{"formula": "GaP(110)–Ta3B4 interface", "xc": "ML-r2SCAN meta-GGA", "interface energy [J/m²]": 1.55}
{"formula": "TaSi2 on AlAs(001)", "xc": "ML-r2SCAN meta-GGA", "interface energy [J/m²]": 1.81}